Learned estimates of DFT results for known or invented materials (not simulated directly):

Q: What does ML-r2SCAN, quasi-harmonic to first order give for monoclinic barium tungsten oxide (Ba4W25O40) (P2/m)?
A: The r2SCAN-calculated average linear thermal expansivity at T = 300 K is 5.0 ppm/K.

Task: estimate the ML model of the study of a defect (r2SCAN, against HSE06's band edges) result for the Ne_i defect in orthorhombic SiTiO4 (P2_12_12) (remark: further charges may be stable).
Answer: ΔHf of the defect at EF = E_VBM + Eg/2 in its most favorable growth limit 1.81 eV

Q: What does ML-r2SCAN+rVV10 give for amorphous Ga23Hf77 (remark: a learned potential made the glass)?
A: The tensile modulus is 104 GPa.

Task: estimate the ML-r2SCAN+rVV10 result for a bilayer of AlMn2Te3 (remark: this method failed a lab check).
Answer: work of adhesion (Wad) 0.267 J/m²

Task: estimate the ML-r2SCAN+rVV10 result for orthorhombic cesium cadmium indium phosphide (Cs9Cd2In3P10) (Pbca).
Answer: predicted E_gap 1.42 eV

Q: What does ML-r2SCAN+rVV10 give for monoclinic zirconium tin bromide (ZrSnBr6) (C2/m)?
A: The effective hole mass is 0.83 mₑ.

Task: estimate the ML-HSE06 result for the (10-11) rhombohedral TiTaP3O12 surface (R3c) (from the bulk band edges).
Answer: ionization potential 10.31 eV

Task: estimate the ML-r2SCAN result for YBiO3 (R-3) (at 300 K).
Answer: monoisotopic lattice thermal conductivity 3.7 W/mK